| crystal | space group | method | phonon contribution to the Helmholtz free energy (T = 600 K) [meV/atom] |
|---|---|---|---|
| Fe9Bi7O24 | C2/m | ML-DFT-r2SCAN | -77 |
| Mg4Te3As2S3 | Pmmm | ML-r2SCAN+rVV10 | -154 |
| trigonal AlSe3Sn | P-31m, #162 | ML-r2SCAN+rVV10 | -173 |
| antiperovskite BrORb3 | - | ML-r2SCAN+rVV10 | -255 |
| orthorhombic B21F3FeNi36 | Immm, #71 | ML-DFT-r2SCAN | -55 |
| monoclinic Co2GaLa2Sn4 | C2/c, #15 | ML-DFT-r2SCAN | -200 |
| tetragonal BaP2Sn2 | P42mc, #105 | ML-DFT-r2SCAN | -185 |
| hexagonal erbium orthophosphate (ErPO4) | P6222, #180 | ML-DFT-r2SCAN | -15 |
| triclinic BaCa3O16Pd2V4 | P-1, #2 | ML-DFT-r2SCAN | -52 |
| NiZr4S8 | C2/m | ML-DFT-r2SCAN | -116 |
| Pr3AmTe2S4 | P21/c | ML-DFT-r2SCAN | -185 |
| rhombohedral FeKO6Si2 | R-3, #148 | ML-r2SCAN+U | -14 |
| cubic CrFeMn2 | Fm-3m, #225 | ML-DFT-r2SCAN | -117 |
| orthorhombic zirconium dialuminide (ZrAl2) | Cmcm, #63 | ML-DFT-r2SCAN | -99 |
| cubic SbW2Zn | Fm-3m, #225 | ML-DFT-r2SCAN | -182 |
| V6ZnCu2SnTe10S2 | P1 | ML-r2SCAN+rVV10 | -176 |
| monoclinic BaCaF7La | P2/c, #13 | ML-DFT-r2SCAN | -117 |
| Pr2O2Te | I4/mmm | ML-DFT-r2SCAN | -130 |
| orthorhombic barium tellurite (BaTeO3) | Pbca, #61 | ML-DFT-r2SCAN | -116 |
| orthorhombic MgMn | Cmcm, #63 | ML-DFT-r2SCAN | -138 |
| tetragonal Pd4TiZn5 | P4/mmm, #123 | ML-DFT-r2SCAN | -172 |
| tetragonal AsCsMg | P4/nmm, #129 | ML-r2SCAN+rVV10 | -197 |
| AgCuHgGeS4 | I-4 | ML-DFT-r2SCAN | -170 |
| orthorhombic AlN2Sc | Pmc21, #26 | ML-DFT-r2SCAN | 1 |
| LiAl5Se8 | P-42m | ML-r2SCAN+rVV10 | -130 |
| monoclinic CuGeTe3 | P21/m, #11 | ML-r2SCAN+rVV10 | -224 |
| orthorhombic HfRhSi2 | Pnma, #62 | ML-DFT-r2SCAN | -110 |
| tetragonal CoFe4Ni16Si8Ti6 | P4mm, #99 | ML-DFT-r2SCAN | -98 |
| Cs2S2 | P41 | ML-r2SCAN+rVV10 | -243 |
| orthorhombic C2H8B2F6AlNO | Cmcm, #63 | ML-r2SCAN+rVV10 | 115 |
| orthorhombic F3LiNi | Pnma, #62 | ML-r2SCAN+U | -63 |
| monoclinic BeO3SrZn | Cc, #9 | ML-r2SCAN+U | -42 |